Task: estimate the ML-r2SCAN and HSE06 result for Gd3CuSi2Se8S [P6_3].
Answer: largest clamped film e31f 0.63 C/m²

Q: What does ML-DFT-r2SCAN give for Ge-fresnoite (barium titanium germanate) [P4bm]?
A: The largest clamped film e31f is 0.87 C/m².